ML estimates for possibly hypothetical materials (not simulated directly).

hexagonal zinc telluride(10$\bar{1}$0) surface in No. 186, from the bulk band edges by ML-HSE06 -> ionization potential 5.6 eV
monoclinic cadmium iron fluoride (CdFeF$_5$) in No. 14, (10$\bar{1}$)-oriented surface, from the bulk band edges by ML-HSE06 -> ionization potential 10.2 eV
orthorhombic Rb$_2$Sn$_3$Pd$_3$Se$_7$S(102) surface in No. 69, from the bulk band edges by ML-r2SCAN -> ionization potential 5.0 eV
orthorhombic Zn$_3$Ga$_2$Ge$_2$P$_8$(210) surface in No. 62, from the bulk band edges by ML-r2SCAN -> ionization potential 5.2 eV
Y2Se3 in C2/m, (001) surface, from the bulk band edges by ML-r2SCAN+rVV10 -> ionization potential 5.3 eV
hexagonal NdP$_3$O$_9$·3H$_2$O(12$\bar{3}$1) surface in No. 174, from the bulk band edges by ML-HSE06 (remark: 4f levels left out) -> ionization potential 8.9 eV
tetragonal germanium tetrafluoride(001) surface in No. 139, from the bulk band edges by ML-r2SCAN+rVV10 -> ionization potential 11.0 eV
wurtz-stannite Cu$_2$FeSiS$_4$(110) surface, from the bulk band edges by ML-r2SCAN -> ionization potential 5.1 eV
cubic calcium nickel tungsten oxide (Ca$_2$NiWO$_6$) in No. 225, (111)-oriented surface, from the bulk band edges by ML-r2SCAN+U -> ionization potential 5.1 eV
monoclinic thallium zirconium selenide (Tl$_2$ZrSe$_3$) in No. 11, (001)-oriented surface, from the bulk band edges by ML-r2SCAN+rVV10 -> ionization potential 4.0 eV
rhombohedral cesium titanium sulfide (Cs$_2$Ti$_2$S$_9$) in No. 146, (02$\bar{2}$1)-oriented surface, from the bulk band edges by ML-r2SCAN+rVV10 -> ionization potential 4.7 eV
orthorhombic Cs$_3$SCl(001) surface in No. 62, from the bulk band edges by ML-HSE06 -> ionization potential 3.3 eV
monoclinic CsNdGeSe$_4$(10$\bar{1}$) surface in No. 4, from the bulk band edges by ML-r2SCAN+rVV10 (remark: 4f levels left out) -> ionization potential 4.8 eV
monoclinic copper metaphosphate(111) surface in No. 15, from the bulk band edges by ML-HSE06 -> ionization potential 9.4 eV
rhombohedral YNaTeS(02$\bar{2}$1) surface in No. 166, from the bulk band edges by ML-r2SCAN+rVV10 -> ionization potential 4.9 eV
NiSiF6 in P-31c, (10-10) surface, from the bulk band edges by ML-r2SCAN -> ionization potential 9.9 eV